Within ML-r2SCAN+rVV10, Hf-Ba-La-O glass (cation ratio Hf:Ba:La = 43:42:15) (remark: a learned potential made the glass) is found to have an E of 67 GPa.
Si-Ge-Ti-B-O glass (cation ratio Si:Ge:Ti:B = 62:20:14:4) was studied in ML-r2SCAN+rVV10 (remark: a learned potential made the glass), where its E equals 56 GPa.
Within ML-r2SCAN, amorphous Ti89Nb11 (remark: a learned potential made the glass; the modulus is about 15% above a fully relaxed glass's) is found to have an E of 86 GPa.
Al-Sr-Hf-O glass (cation ratio Al:Sr:Hf = 47:29:24) was studied in ML-r2SCAN+rVV10 (remark: a learned potential made the glass), where its E equals 98 GPa.